Estimates for ideal, clean interfaces

ML-r2SCAN+rVV10 predicts that HfSi2(111) with an Os(0001) overlayer (remark: this method has passed no lab check, and failed one on pairs that react) has a work of separation W_sep of 4.5 J/m^2. ML-r2SCAN+rVV10 gives ZnF2(100) with an Al(111) overlayer (remark: this method has passed no lab check, and failed one on pairs that react) a work of separation W_sep of 1 J/m^2. ML-r2SCAN+rVV10 predicts that NbPd3(001) on a Bi2Al4O9(100) substrate (remark: this method failed a lab check: work of separation) has a work of separation W_sep of 0.6 J/m^2. ML-r2SCAN+rVV10 gives P63/mmc V2AlC(10-10) on P63/mmc WSe2(0001) (remark: this method failed a lab check: work of separation) a work of separation W_sep of 0.5 J/m^2. ML-r2SCAN+rVV10 predicts that MgSiN2(010) on an InF3(10-14) substrate has a work of separation W_sep of 2.6 J/m^2. ML-r2SCAN+rVV10 predicts that I41md NbP(001) on R3m GeTe(11-20) (remark: this method failed a lab check: work of separation) has a work of separation W_sep of 2.6 J/m^2. ML-r2SCAN+rVV10 gives MoB(110) with a Ce(001) overlayer (remark: this method has passed no lab check, and failed one on pairs that react) a work of separation W_sep of 3.3 J/m^2. ML-r2SCAN+rVV10 gives Pm-3m LaZn(110) on Pm-3m BaNbO3(100) a work of separation W_sep of 2.4 J/m^2. ML-r2SCAN+rVV10 predicts that MgB2(10-10) on a Rh2P(110) substrate has a work of separation W_sep of 3.6 J/m^2. ML-r2SCAN+rVV10 gives TaC(001) with a Ca(111) overlayer (remark: this method has passed no lab check, and failed one on pairs that react) a work of separation W_sep of 1.9 J/m^2. ML-r2SCAN+rVV10 predicts that Pd(111) on a TmIn3(100) substrate has a work of separation W_sep of 3.6 J/m^2. ML-r2SCAN+rVV10 predicts that NiB(111) on a PrMg(100) substrate has a work of separation W_sep of 2.9 J/m^2.